Estimated by a model fitted to DFT

Compound  Theory  Remark  Interfacial work of separation [J/m²]
TiSb2(101)/SrZnO2(101) interface  surrogate r2SCAN+rVV10  this method failed a lab check: work of separation  1.07
Ni2Si(001)/Ir3Si(001) interface  surrogate r2SCAN+rVV10  -  4.75
NaNO3(10-14)/SeO2(100) interface  surrogate r2SCAN+rVV10  -  0.31
hexagonal Co(10-11)/RuAl2(001) interface  surrogate r2SCAN+rVV10  this method failed a lab check: work of separation  3.91
Pnma Ni3B(010) on P6/mmm LaGa2(0001)  surrogate r2SCAN+rVV10  -  3.92
Cmcm NbB(010) on P4/mmm MnPt(001)  surrogate r2SCAN+rVV10  -  4.1
F-43m SiGe(110) on Pnma CaTiO3(100)  surrogate r2SCAN+rVV10  -  1.83
Tb(10-10)/Ta2B(001) interface  surrogate r2SCAN+rVV10  -  3.71
A15 W(100)/SrO2(001) interface  surrogate r2SCAN+rVV10  this method failed a lab check: work of separation  5.4
Hf2Ge(101)/Zr2InN(0001) interface  surrogate r2SCAN+rVV10  -  3.2
TiRe(100)/SrTe(100) interface  surrogate r2SCAN+rVV10  this method failed a lab check: work of separation  1.4
Cmcm SrSn(001) on P63/mmc C(0001)  surrogate r2SCAN+rVV10  -  0.32
Sm(0001)/KO(111) interface  surrogate r2SCAN+rVV10  this method failed a lab check: work of separation  0.42
Ru4Si3(001)/K(100) interface  surrogate r2SCAN+rVV10  -  1.24
LiPb(11-20)/cubic GeTe(110) interface  surrogate r2SCAN+rVV10  this method failed a lab check: work of separation  0.67
Sm2O2S(0001)/ScAl3C3(0001) interface  surrogate r2SCAN+rVV10  -  1.47